According to ML-r2SCAN+rVV10, the TiS₂–ML h-BN interface has an unrelaxed interfacial cleavage energy of 0.27 J m-2.
According to ML-r2SCAN, TlPbRhF6 [P-31c] has a high-frequency relative permittivity of 3.05.
At the ML-r2SCAN+rVV10 with HSE06 band edges level, TcP₃(100) (Pnma) covered by TaB₂(101̄2) (P6/mmm) (remark: this method failed a lab check) shows a Schottky barrier to the conduction band of 0.22 eV.
According to ML-r2SCAN+rVV10, Ba₃Y₂P₄ [P2₁/c, monoclinic] has an effective mass of electrons of 1.25 mₑ.
According to ML-r2SCAN+rVV10, a-Ta–Si–Bi–O–N (16.4 at.% Ta, 11.5 at.% Si, 4.9 at.% Bi, 59.2 at.% O and 8.1 at.% N) (remark: a learned potential made the glass) has a modulus of elasticity in tension of 84 GPa.
According to ML-HSEsol, Al₃Ge₂C₂N₃ [R3m, rhombohedral] has an enthalpy of formation of -0.72 eV per atom.
At the ML-r2SCAN+rVV10 level, a-SiPSe (atomic ratio Si:P:Se = 5:16:79) (remark: a learned potential made the glass) shows a formation energy of -0.01 eV per atom.
At the ML-r2SCAN level, the (112) surface plane of TaPt₂Al [I4/mmm, tetragonal] shows a surface energy γ of 1.58 J m-2.
At the ML-r2SCAN level, Sr3La12Mn12Zn9Fe2 [P1] shows a G of 20.2 GPa.
According to ML-r2SCAN, a-Si–Y–Zr–O–N (22.2 at.% Si, 9.8 at.% Y, 7 at.% Zr, 36.6 at.% O and 24.4 at.% N) (remark: a learned potential made the glass) has a static dielectric constant of 13.1.
According to ML-r2SCAN, AlN(101̄0) with an YRh₂ overlayer has an interface energy E_int of 1.72 J m-2.
At the ML-r2SCAN level, U3HfN4 [P-1] shows a predicted bandgap of 0.00 eV.
At the ML-HSE06 level, the (110) surface plane of cubic FeF₃ [Pm3̄m, cubic] (from the bulk band edges) shows an ionization potential (IP) of 11.91 eV.
At the ML-r2SCAN on a learned potential's paths level, Ca interstitial migration in CaCoGaO₄ [R3m, rhombohedral] (ion charge: 2, path: the easiest) shows a migration energy of 0.59 eV.
According to ML-r2SCAN+rVV10, a-GeSbTe (atomic ratio Ge:Sb:Te = 82:3:15) (remark: a learned potential made the glass) has a formation energy of 0.19 eV per atom.
At the ML-r2SCAN+rVV10 level, a-Hf–Al–Si–O–N (28.4 at.% Hf, 9.6 at.% Al, 2 at.% Si, 30 at.% O and 30 at.% N) (remark: a learned potential made the glass) shows a formation energy of -2.55 eV per atom.
According to ML-r2SCAN, CoTe₂ [Pmmn, orthorhombic] has a ρ(300 K) of 37.9 μΩ-cm.
According to ML-r2SCAN+rVV10 with HSE06 band edges, the YTaO₄(1̄11) (M′-fergusonite type)/Ni(111) interface has a Schottky barrier to the conduction band of 1.94 eV.
According to ML-r2SCAN+rVV10, the BeAl₂O₄(101) (olivine type)/Hf(0001) interface (remark: this method failed a lab check) has a separation work of 2.20 J m-2.
According to ML-HSE06, Fr₂RbMg₂Cl₇ [I4/mmm, tetragonal] has a predicted bandgap of 5.97 eV.
At the ML-r2SCAN level, the (022̄1) surface plane of Ir₃O₈ [R3̄, rhombohedral] shows a surface energy γ of 1.26 J m-2.
At the ML-r2SCAN+rVV10 with HSE06 band edges level, a Te-on-Se antisite (Te_Se) in ScHgTe₂AuSe [P1̄, triclinic] (at the chemical potential limit most favorable to the defect) (remark: further charges may be stable) shows a midgap formation energy of 0.00 eV.
According to ML-r2SCAN+U and HSE06, KLi2MoF6 [C2] has a low-frequency dielectric constant of 5.97.
According to ML-HSE06, on the structure from r2SCAN+U, double perovskite Ca₂CrSbO₆ has a high-frequency relative permittivity of 4.06.
At the ML-r2SCAN on a learned potential's paths level, V_Ni migration in LaMg₂Ni₅ [I4/mmm, tetragonal] (path: the easiest) shows a migration energy of 0.86 eV.
According to ML-r2SCAN, amorphous La45Si30Al25 oxide (remark: a learned potential made the glass) has a predicted band gap Eg including band-tail states of 4.40 eV.
According to ML-r2SCAN+rVV10 with HSE06 band edges, the NiAl(110)–ML SnS interface (remark: this method failed a lab check) has a Schottky barrier to the conduction band of 0.99 eV.
According to ML-r2SCAN+rVV10 with HSE06 band edges, Ia-3 Mg3P2(110) on C2/c YNbO4(010) has a valence-band offset (Mg₃P₂ minus YNbO₄) of 3.46 eV.
According to ML-r2SCAN, RuSb₂O₆ [P4₂/mnm, tetragonal] has a predicted bandgap of 0.00 eV.
According to an ML model of a dielectric-dependent hybrid+SOC, the junction between AgTa₀.₂₅Nb₀.₇₅O₃ and Sr₀.₅Pb₀.₅TiO₃, strained to Ba₀.₅Pb₀.₅Ti₀.₂₅Ge₀.₇₅O₃ (001) (remark: this method failed a lab check) has a valence-band offset (AgTa₀.₂₅Nb₀.₇₅O₃ minus Sr₀.₅Pb₀.₅TiO₃) of -0.35 eV.
At the ML-r2SCAN level, LaGdNp₂Ge₂O₁₀ [Cmcm, orthorhombic] shows a G of 60 GPa.
At the ML-r2SCAN level, Pb4O3 [P4/nmm] shows a predicted bandgap of 0.00 eV.